ML-r²SCAN gives Y2Al5 (space group R-3m) a predicted band gap of 0.00 eV.